Estimates from a network trained on simulations for real and hypothetical materials (not calculations).

| crystal | space group | system | method | result |
|---|---|---|---|---|
| CsAcSe<sub>2</sub> | R-3m | - | ML-r²SCAN+rVV10 | mean lattice thermal conductivity with one isotope of each element at 300 K by the Boltzmann equation in r2SCAN 2.41 W/(m K) |
| C<sub>4</sub>H<sub>6</sub>N<sub>14</sub>Ni | P-1 | at 300 kelvin | ML-r²SCAN | isotopically pure lattice thermal conductivity 2.79 W/(m K) |
| BaHfN<sub>2</sub> | I4/mmm | - | ML-r²SCAN | mean lattice thermal conductivity with one isotope of each element at 300 K by the Boltzmann equation in r2SCAN 6.9 W/(m K) |
| Sc<sub>2</sub>SeO<sub>2</sub> | Fddd | temperature: 300 | ML-r²SCAN | mean lattice thermal conductivity with one isotope of each element at 300 K by the Boltzmann equation in r2SCAN 7.5 W/(m K) |
| LuBiO3 | Pnma | at 300 K | ML-r²SCAN | isotopically pure lattice thermal conductivity 4.2 W/(m K) |
| Ge<sub>4</sub>S<sub>3</sub>Se | R3m | at 300 kelvin | ML-r²SCAN+rVV10 | isotopically pure lattice thermal conductivity 4.5 W/(m K) |
| La<sub>6</sub>WO<sub>12</sub> | R-3 | - | ML-r²SCAN | mean lattice thermal conductivity with one isotope of each element at 300 K by the Boltzmann equation in r2SCAN 3.5 W/(m K) |
| HgCdSe<sub>2</sub> | C2/m | at 300 kelvin | ML-r²SCAN | isotopically pure lattice thermal conductivity 1.13 W/(m K) |
| CaBi<sub>2</sub>ZrS<sub>6</sub> | R-3m | temperature: 300 | ML-r²SCAN+rVV10 | mean lattice thermal conductivity with one isotope of each element at 300 K by the Boltzmann equation in r2SCAN 2.32 W/(m K) |
| rubidium tetrafluoroaluminate | P4/mbm | at 300 kelvin | ML-r²SCAN | isotopically pure lattice thermal conductivity 3.3 W/(m K) |
| YTaNbAlO8 | Cmmm | at 300 K | ML-r²SCAN+U | isotopically pure lattice thermal conductivity 6.6 W/(m K) |
| Na<sub>2</sub>UPu<sub>2</sub>S<sub>6</sub> | C2/m | - | ML-r²SCAN | mean lattice thermal conductivity with one isotope of each element at 300 K by the Boltzmann equation in r2SCAN 2.12 W/(m K) |